Machine-learning estimates, not calculations

ML-r2SCAN+rVV10 run on Pm-3m NbO(100) on Pnma AlO2H(100) (remark: this method failed a lab check: work of separation) finished: ideal work of separation = 1.1 J/m^2
ML-r2SCAN+rVV10 run on orthorhombic AuSn4(010) on an orthorhombic VB(010) substrate finished: ideal work of separation = 3.2 J/m^2